At the ML-r²SCAN level, Ga3Nb/hafnium silicate (remark: a learned potential made the glass; this method failed a lab check) shows an EWF of 4.3 eV.